All results below come from a machine-learned surrogate that estimates what the named method would give; none is a calculation or measurement. Some random noise has been added.

Here the relaxed separation work for MoSi2(101) (molybdenum disilicide type) covered first with 4.3e14 sulfur atoms per square centimetre and then with W(110) (remark: this method has passed no lab check, and failed one on pairs that react) is given by ML-predicted r²SCAN+rVV10 as 2.0 J/m².
What does ML-predicted HSE06 give for the binding energy (neutral pair from neutral constituents, positive means attraction) of the ($\mathrm{Ga_{Si}}$–$\mathrm{N_{Si}}$) defect complex in zinc-blende Si$_{0.5}$Ge$_{0.5}$ (an ordered alloy)? 1.3 eV.
Estimated segregation energy (minimum dopant energy over interface sites minus its energy within the semiconductor) for an extra nitrogen atom between lattice sites at the a-Al2Si2O7/Ge(001) interface (remark: an idealized interface; a learned potential made the glass) (ML-predicted r²SCAN): -0.4 eV.
Estimated relaxed work of separation (cost per unit area of detaching the film, with the impurity on the more favourable face) for ZnO(10-10) (wurtzite type) coated with Ir(111), with chromium at a coverage of 0.62 ML at the boundary (remark: this method failed a lab check: a work of adhesion's change between two substrates) (ML-predicted r²SCAN+rVV10): 2.55 J/m².
In the ML-predicted HSE06 description of a Cl dopant on a Se site adjacent to Al in an interstitial position in 2H-tungsten diselenide (P6_3/mmc), the pair binding energy for neutral defects (isolated defects minus complex) is about 0.08 eV.
The binding energy (positive if they attract) (between neutral defects) that ML-predicted HSE06 assigns to the Ga(Cd)–Ag(Cd) center in CdTe is 1.64 eV.
Applied to the palladium interstitial in the interfacial region of Pt3Si/Ge(001) (remark: an idealized interface), ML-predicted r²SCAN gives the interface segregation energy (lowest-energy interface site minus semiconductor bulk site) as -2.20 eV.
For the interface segregation energy (referenced to the dopant inside the semiconductor, negative if the best interface site attracts it) of interstitial manganese at the interface of Si(111) with an overlayer of V3Sn (remark: an idealized interface), ML-predicted r²SCAN yields about -2.20 eV.
